Estimated by a model fitted to DFT

monoclinic HfO2 in P21/c, As_Hf-Mg_Hf pair / ML-estimated HSE06 (remark: shallow levels aren't counted) / transition level above valence band (-3/-5): 5.28 eV